| formula | symmetry | system | functional | remark | result |
|---|---|---|---|---|---|
| amorphous Hf$_{0.66}$Y$_{0.34}$O$_{1.156}$N$_{0.449}$ | - | - | ML-r²SCAN | a learned potential made the glass | static dielectric constant 21.6 |
| amorphous Al39W35B26 oxynitride with 7% N | - | - | ML-r²SCAN | a learned potential made the glass | static dielectric constant 7.36 |
| Sr2Au3 | P4/mbm | (201) surface | ML-r²SCAN | - | work function 2.84 eV |
| Ba$_{11}$TeN$_{5}$ (110) | No. 123 | - | ML-RPBE | - | adsorption energy of C by RPBE 2.96 eV |
| PbCdMnBr$_{6}$ | No. 163 | - | ML-r2SCAN+U+rVV10 | - | mean electron effective mass 0.64 electron masses |
| BeAl$_{2}$SnAs$_{4}$ (110) | No. 121 | - | ML-r2SCAN+rVV10 | - | ionization potential 5.40 eV |
| LaLu$_{3}$Tc$_{6}$Ge$_{2}$ | No. 5 | - | ML-r²SCAN | - | bulk modulus 146 GPa |
| amorphous W51Zn35Al14 | - | - | ML-r²SCAN | a learned potential made the glass | formation energy 0.30 eV/atom |
| TaS$_{2}$(0001) on cubic GeTe(100) | - | - | ML-r2SCAN+rVV10 with HSE06 band edges | this method failed a lab check | electron barrier 0.56 eV |
| BaSn$_{2}$Bi | No. 123 | - | ML-r2SCAN+rVV10 | - | bulk modulus 43.3 GPa |
| Si0.96875Sn0.03125/Si0.78125Ge0.21875 on Si0.25Ge0.75(110) | - | - | ML-HSE06 + spin-orbit coupling | this method failed a lab check | electron barrier from the first layer into the second 0.09 eV |
| RbB$_{4}$CN$_{3}$ | No. 63 | rubidium-on-boron antisite defect | ML-HSE | further charges may be stable | transition level above valence band (0/-1) 1.50 eV |
| Ni$_{77}$B$_{18}$Si$_{5}$ glass | - | - | ML-r²SCAN | a learned potential made the glass | density 8.27 g/cm³ |
| Sm$_{7}$Ir$_{8}$O$_{24}$ (21$\bar{3}$1) | No. 155 | - | ML-r²SCAN | - | surface energy 1.46 J/m² |
| Sr$_{4}$TiTa$_{3}$O$_{12}$ | No. 44 | - | ML-r²SCAN | without LO-TO splitting | highest zone-center phonon frequency 787 cm⁻¹ |
| PtIn2 on CdSe(000-1) | - | - | ML-r²SCAN | - | interface energy 0.67 J/m² |